Machine-learning estimates, not calculations

compound	symmetry	case	method	remark	result
2H-AlN	-	La_Al-Zn_Al pair	surrogate HSE06	shallow levels aren't counted	transition level above valence band (0/-1) 1.31 eV
zinc-blende GaAs	-	single F atom replacing As as a nearest neighbour of a vacancy on the Ga sublattice	ML-HSE06	shallow levels aren't counted	ε(0/-1) above the valence band maximum 0.25 eV
4H-SiC	P63mc	complex of Li substituting for Si and S in place of one C atom	estimated HSE06	shallow levels aren't counted	thermodynamic charge transition level (0/-1) from the valence band 1.08 eV
rhombohedral LaAlO3	-	Cr on interstitial sites with charge +2	ML-HSE06	-	migration energy 1.55 eV
monoclinic ZrO2	-	Na_Zr-Y_Zr complex	ML-HSE06	-	binding energy of the complex formed via Na_Zr(+1) + Y_Zr(-1) → Na_Zr–Y_Zr(0) 0.59 eV
zinc-blende CdTe	F-43m	complex of the Be-on-Cd substitution and F at a site normally held by Te at nearest-neighbour separation	estimated HSE06	shallow levels aren't counted	+1/-1 level relative to the VBM 1.46 eV
monoclinic HfO2	-	nearest-neighbor pair of C substituting for Hf and Be in place of one Hf atom	estimated HSE06	-	binding energy (positive if they attract) (between neutral defects) 1.53 eV
anatase TiO2	-	Li_Ti substitutional defect with O substituting for Ti as its nearest neighbour	ML-estimated HSE06	-	binding energy (positive if they attract) (Li_Ti(-1) + O_Ti(+2) → Li_Ti–O_Ti(+1)) 1.34 eV
α-Al2O3	-	single N atom replacing O and the Te-on-O substitution on neighbouring sites	surrogate HSE06	-	binding energy of the pair in charge state +2 1.85 eV
InP	F-43m	interstitial Sc diffusion, zinc-blende, charge +3	surrogate r2SCAN	-	migration barrier 1.61 eV
diamond-cubic Ge	-	interstitial Na and one O atom in place of a host Ge atom side by side	ML-predicted HSE06	-	binding energy associated with O_Ge(-2) + Na_i(+1) → O_Ge–Na_i(-1) 1.3 eV
Hf0.5Zr0.5O2 in hafnia's polar orthorhombic form, with Hf and Zr in alternate (001) planes	-	complex of the Na_i defect and the Y_Hf substitutional defect at nearest-neighbour separation	ML-predicted HSE06	shallow levels aren't counted	(0/-2) level measured from the valence band maximum 5.39 eV
C	Fd-3m	H_C–V_C complex carrying total charge -1, diamond-cubic	ML-predicted HSE06	-	migration barrier 4.18 eV
bixbyite In2O3	-	N substituting for O paired with the Ca-on-In substitution at nearest-neighbour distance	ML-predicted HSE06	-	binding energy (positive if they attract) (Fermi level at the host's own trapped hole's level) 1.95 eV
α-SnO	-	Sr occupying one Sn site adjacent to Re on the Sn sublattice	estimated HSE06	-	binding energy (positive if they attract) (Re_Sn(+3) + Sr_Sn(0) → Re_Sn–Sr_Sn(+3)) 0.04 eV
cassiterite (SnO2)	-	complex of beryllium on the tin site and interstitial potassium	ML-predicted HSE06	shallow levels aren't counted	thermodynamic +2/+1 level above the valence band 0.15 eV
h-BN	P63/mmc	Cl-on-N substitution next to the Y-on-B substitution	ML-HSE06	-	binding energy of the neutral pair 1.68 eV
wurtzite GaN	-	complex of interstitial Cr and the As-on-N substitution at nearest-neighbour separation	estimated HSE06	-	binding energy (positive if they attract) (As_N(0) + Cr_i(0) → As_N–Cr_i(0)) 0.4 eV
wurtzite ZnO	P63mc	Si replacing a Zn atom next to a Co atom at an interstitial site	ML-predicted HSE06	-	energy gain upon Si_Zn(+2) + Co_i(+2) → Si_Zn–Co_i(+4) -1.81 eV
InGaZnO4	P2/m	N_i defect with P at a site normally held by In as its nearest neighbour, an ordered alloy	estimated HSE06	shallow levels aren't counted	E(+3/+2) − E_VBM 1.05 eV
CuAu-I ordered InGaAs2	P-4m2	Ca_Ga-F_i pair, an ordered alloy	ML-estimated HSE06	-	binding energy evaluated at mid-gap 0.27 eV
bixbyite Y2O3	-	complex of Na replacing an Y atom and Zn replacing an Y atom	ML-predicted HSE06	shallow levels aren't counted	energy of the 0/-1 transition above the valence band top 1.1 eV
MgO	Fm-3m	Be on Mg's site next to N on O's site	ML-predicted HSE06	-	neutral complex dissociation energy 0.53 eV
fluorite-type CoSi2	-	Ca_Si + V_Si complex	surrogate r2SCAN	-	migration barrier 2.27 eV